Machine-learning estimates, not calculations

Within ML-estimated HSE06, the nearest-neighbour configuration of one Co atom in an interstitial position and an extra K atom between lattice sites in wurtzite BeO (remark: shallow levels aren't counted) is found to have a ε(+4/+3) above the valence band maximum of 0.44 eV.
The Y_Ge substitutional defect adjacent to Sn substituting for Ge in α-quartz GeO2 was studied in estimated HSE06 (remark: shallow levels aren't counted), where its ε(0/-1) − E_V equals 2 eV.
C substituting for N next to a K atom at an interstitial site in wurtzite GaN was studied in ML-estimated HSE06, where its fixed-charge binding energy (q = +1) equals 0.26 eV.
A complex of an interstitial Fe atom and the Si_Y substitutional defect at nearest-neighbour separation in cubic Y2O3 (space group Ia-3) was studied in ML-predicted HSE06 (remark: shallow levels aren't counted), where its transition level below conduction band (+4/+3) equals 4.62 eV.
Within ML-estimated HSE06, the C_O substitutional defect adjacent to W substituting for Hf in polar orthorhombic HfO2 (remark: shallow levels aren't counted) is found to have a ε(+6/+4) − E_V of 2.37 eV.
Within estimated HSE06, Zn substituting for C directly beside one O atom in place of a host C atom in C (space group Fd-3m) is found to have a binding energy (positive if they attract) (O_C(+1) + Zn_C(0) → O_C–Zn_C(+1)) of 4.57 eV.
An Y atom occupying a Si site beside B on the Si site in α-quartz SiO2 was studied in ML-estimated HSE06 (remark: shallow levels aren't counted), where its transition level above valence band (+1/0) equals 1.06 eV.
N_i with charge -1 in 3C-SiC was studied in ML-predicted HSE06, where its migration enthalpy equals 2.4 eV.
Within ML-HSE06, yttrium substituting for silicon beside nitrogen replacing a silicon atom in beta-Si3N4 (space group P63/m) (remark: shallow levels aren't counted) is found to have a (-3/-4) level measured from the valence band maximum of 4.68 eV.
The Mo_Ti-V_Ti pair with charge -2 in TiO2 (rutile) was studied in ML-estimated r2SCAN, where its migration energy equals 2.27 eV.
Within ML-predicted HSE06, Ge occupying one Si site directly beside an extra Ni atom between lattice sites in diamond cubic Si (space group Fd-3m) is found to have a charge-neutral pair binding energy of -0.07 eV.
Within ML-predicted r2SCAN, S migration by the vacancy mechanism in ZrO2 (space group P42/nmc) (tetragonal, on O's site, paired with a vacancy of O, charge -2) is found to have a hopping barrier for long-range diffusion of 2.85 eV.
Li on Ti's site next to Li on Ti's site in tetragonal SrTiO3 was studied in ML-predicted HSE06, where its binding energy of the pair in charge state -2 equals 0.61 eV.
Within ML-predicted HSE06, interstitial Lu diffusion in ZnTe (space group F-43m) (zinc-blende, charge +1) is found to have a hopping barrier for long-range diffusion of 1.4 eV.
Diffusing As interstitials [-1] in YOF (space group R-3m) (rhombohedral) was studied in ML-estimated HSE06, where its kinetic barrier to long-range diffusion equals 1.14 eV.
Within ML-estimated HSE06, a single B atom replacing In and a single Lu atom replacing In on neighbouring sites in zinc-blende InP is found to have a defect-pair binding energy for B_In(0) + Lu_In(0) → B_In–Lu_In(0) of 0.08 eV.
Interstitial Si atoms carrying total charge +2 in LiTaO3 (rhombohedral) was studied in estimated r2SCAN, where its migration enthalpy equals 1.6 eV.
Within surrogate HSE06, one Ag atom in place of a host Sc atom immediately neighbouring a single Mg atom replacing Sc in bixbyite Sc2O3 is found to have a binding energy of the -3 complex of -0.36 eV.
Within estimated HSE06, a complex of substitutional I on the O sublattice and I on the O site in β-Ga2O3 (space group C2/m) is found to have a pair binding energy at total charge +5 of -0.94 eV.
O on Hf's site next to interstitial C in hafnon (HfSiO4) was studied in ML-estimated HSE06 (remark: shallow levels aren't counted), where its (-4/-5) level measured from the valence band maximum equals 6.84 eV.
Ge substituting for Al next to interstitial vanadium in wurtzite aluminum nitride (space group P6$_{3}$mc, No. 186) was studied in estimated HSE06, where its E$_{b}$ (Ge$_\text{Al}$′ + vanadium$_\text{i}^{×}$ ⇌ (Ge$_\text{Al}$–vanadium$_\text{i}$)′, energy released on pairing) equals 1.4 eV.
Within ML-estimated HSE06, a nearest-neighbor pair of a F interstitial and Ca substituting for Zn in B4 ZnO (remark: shallow levels aren't counted) is found to have a position of the 0/-1 level above the VBM of 0.62 eV.
Within estimated HSE06, an extra, interstitial fluorine atom beside tungsten replacing a calcium atom in fluorite CaF2 is found to have a binding energy associated with W_Ca(+2) + F_i(0) → W_Ca–F_i(+2) of 0.02 eV.
Interstitial Sb, q = -1 in In2O3 (space group Ia-3) (bixbyite) was studied in ML-r2SCAN, where its long-range migration barrier equals 1.34 eV.